Output of a DFT surrogate for known or invented materials:

Formula  Symmetry  Method  Estimated E_gap [eV]
magnesium sulphite (MgSO3)  Pnma  ML-TASK  6.18
GaW4  I4/m  ML-r²SCAN  0.00